These calculated values have been blurred a little, so none is exact

Q: What does approximate HSE06 give for a N interstitial beside a Nb atom occupying a Hf site in monoclinic HfO2 (remark: Nb_Hf–N_i can rearrange into a lower defect; N_i can rearrange into a lower defect)?
A: The neutral complex dissociation energy is 1.83 eV.